Output of a DFT surrogate for real and hypothetical materials.

When amorphous Si66B34 oxide is calculated with ML-r2SCAN+rVV10 (remark: a learned potential made the glass), the gravimetric density is 2.1 g/cm3.
We ran ML-r2SCAN+rVV10 on amorphous Al57Nb43 oxide (remark: a learned potential made the glass) and found that its gravimetric density is 4.0 g/cm3.
When non-crystalline CuAu (atomic ratio Cu:Au = 80:20) is calculated with ML-r2SCAN (remark: a learned potential made the glass), the gravimetric density is 11.2 g/cm3.
We ran ML-r2SCAN on non-crystalline Ti–Al–W–Si (50 at.% Ti, 27 at.% Al, 5 at.% W and 18 at.% Si) (remark: a learned potential made the glass) and found that its gravimetric density is 4.7 g/cm3.
We ran ML-r2SCAN+rVV10 on MgGeOx glass (Mg:Ge = 50:50) (remark: a learned potential made the glass) and found that its gravimetric density is 4.0 g/cm3.
When amorphous Zr71Si29 oxynitride with 29% N is calculated with ML-r2SCAN+rVV10 (remark: a learned potential made the glass), the gravimetric density is 4.8 g/cm3.
We ran ML-r2SCAN+rVV10 on AlSiYOx glass (Al:Si:Y = 62:33:5) (remark: a learned potential made the glass) and found that its gravimetric density is 3.0 g/cm3.
We ran ML-r2SCAN+rVV10 on TeTiPbOx glass (Te:Ti:Pb = 51:39:10) (remark: a learned potential made the glass) and found that its gravimetric density is 5.3 g/cm3.
We ran ML-r2SCAN+rVV10 on amorphous Ge53As32Ga15 oxide (remark: a learned potential made the glass) and found that its gravimetric density is 3.9 g/cm3.
We ran ML-r2SCAN+rVV10 on In–Ge–Sb–Te glass (12 at.% In, 17 at.% Ge, 61 at.% Sb and 10 at.% Te) (remark: a learned potential made the glass) and found that its gravimetric density is 6.1 g/cm3.
We ran ML-r2SCAN+rVV10 on ZnInBaOx glass (Zn:In:Ba = 66:24:10) (remark: a learned potential made the glass) and found that its gravimetric density is 5.9 g/cm3.
When Si-La-Al-O-N glass (cation ratio Si:La:Al = 46:44:10, N/(N+O) = 0.7) is calculated with ML-r2SCAN+rVV10 (remark: a learned potential made the glass), the gravimetric density is 4.9 g/cm3.
When non-crystalline Co–Ti–Al (70 at.% Co, 17 at.% Ti and 13 at.% Al) is calculated with ML-r2SCAN (remark: a learned potential made the glass), the gravimetric density is 7.3 g/cm3.
When AlMgHfSiOx glass (Al:Mg:Hf:Si = 41:34:14:11) is calculated with ML-r2SCAN+rVV10 (remark: a learned potential made the glass), the gravimetric density is 4.2 g/cm3.
When amorphous Co60O16Nb20B4 is calculated with ML-r2SCAN (remark: a learned potential made the glass), the gravimetric density is 8.2 g/cm3.
We ran ML-r2SCAN+rVV10 on amorphous Ta61Pb21Al18 oxide (remark: a learned potential made the glass) and found that its gravimetric density is 7.2 g/cm3.